Approximate values from a learned model for known or invented materials (not simulated directly):

Task: estimate the ML-r2SCAN result for Y2NbSb6 [P6/mmm].
Answer: ρ$_{0λ}$ product 25.6 ×10⁻¹⁶ Ω m²

Task: estimate the ML-r²SCAN+rVV10 with HSE06 band edges result for ZrW$_2$ (100) on RbHgF$_3$ (100) (remark: this method failed a lab check).
Answer: Schottky barrier height for holes 2.49 eV